Rough figures, taken from calculations and perturbed at random

ferroelectric orthorhombic HfO2, C_O-Ti_Hf pair | approximate HSE | (-2/-3) CTL above the VBM: 4.91 eV